# Estimates from a network trained on simulations for possibly hypothetical materials (not calculations)

Formula, Theory, Remark, Energy of formation [eV/atom]
amorphous In6Se76Te18, ML-r2SCAN+rVV10, a learned potential made the glass, 0.01
amorphous 34.1Al2O3·51.9TiO2·14.1Na2O, ML-r2SCAN+rVV10, a learned potential made the glass, -3.15
Fe66Ta17P17 metallic glass, ML-r²SCAN, a learned potential made the glass, -0.11
amorphous 50.8HfO2·43.4SiO2·5.8Ta2O5, ML-r2SCAN+rVV10, a learned potential made the glass, -3.29